Calculated results with some random noise added

formula; system; theory; remark; result
c-silicon; defect pair of substitutional In and the F interstitial; approximate HSE06; -; association energy (E_F at the CBM, isolated defects minus complex) 0.22 eV
c-indium oxide; defect pair of a Hf dopant on an In site and the F interstitial; approximate HSE06; "Hf_In–F_i can rearrange into a lower defect; F_i can rearrange into a lower defect"; association energy (Hf_In[1+] + F_i[0] -> (Hf_In–F_i)[1+], isolated defects minus complex) 0.87 eV